Surrogate-model predictions

crystal & method & remark & result \\
\hline
film of beryllium sulfide (100) on zinc aluminum selenide (100) & estimated r2SCAN+rVV10 & - & ideal work of separation (W$_{sep}$) 0.79 J/m² \\
film of scandium monosulfide (100) on bismuth disulfide (10-1) & estimated r2SCAN+rVV10 & this method failed a lab check: work of separation & ideal work of separation (W$_{sep}$) 1.02 J/m² \\
Pb(001) on Ti2N(110) (anti-rutile structure) & estimated r2SCAN+rVV10 & this method has passed no lab check, and failed one on pairs that react & separation work 2.15 J/m² \\
film of yttrium diboride (10-11) on indium(110) & estimated r2SCAN+rVV10 & - & ideal work of separation (W$_{sep}$) 1.84 J/m² \\
Fd-3m LaNi2(111) on P63/mmc Li3As(0001) & estimated r2SCAN+rVV10 & this method failed a lab check: work of separation & ideal work of separation (W$_{sep}$) 1.41 J/m² \\
film of Ba$_2$ZnBi$_2$(010) on calcium tungstate (001) & estimated r2SCAN+rVV10 & - & ideal work of separation (W$_{sep}$) 0.67 J/m² \\
P63/mmc Zn(0001) on P63mc BeO(10-10) & estimated r2SCAN+rVV10 & this method failed a lab check: work of separation & ideal work of separation (W$_{sep}$) 0.83 J/m² \\
film of lanthanum scandate (100) on tricalcium tungstate (010) & estimated r2SCAN+rVV10 & - & ideal work of separation (W$_{sep}$) 2.72 J/m² \\
Fm-3m NaH(100) on C2/c LaNbO4(110) & estimated r2SCAN+rVV10 & - & ideal work of separation (W$_{sep}$) 0.72 J/m² \\
film of lithium(110) on zinc metavanadate (10-1) & estimated r2SCAN+rVV10 & this method failed a lab check: work of separation & ideal work of separation (W$_{sep}$) 2.81 J/m² \\
film of PdCoO$_2$(0001) on lead fluoride (111) & estimated r2SCAN+rVV10 & this method failed a lab check: work of separation & ideal work of separation (W$_{sep}$) 1.32 J/m² \\
film of InGaP$_2$(100) [zincblende (110)] on praseodymium oxyiodide (001) & estimated r2SCAN+rVV10 & - & ideal work of separation (W$_{sep}$) 0.2 J/m² \\
film of cubic germanium telluride (100) on aluminum nitride (10-10) & estimated r2SCAN+rVV10 & - & ideal work of separation (W$_{sep}$) 1.15 J/m² \\
Cmcm ZrSi(001) on P63mc ZnO(11-20) & estimated r2SCAN+rVV10 & this method failed a lab check: work of separation & ideal work of separation (W$_{sep}$) 2.07 J/m² \\
I-42d ZnSnAs2(100) on I-4 ZnIn2Se4(100) & estimated r2SCAN+rVV10 & - & ideal work of separation (W$_{sep}$) 1.33 J/m² \\
film of Cu$_3$Al(001) on nickel(II) sulfide (10-11) & estimated r2SCAN+rVV10 & - & ideal work of separation (W$_{sep}$) 2.02 J/m² \\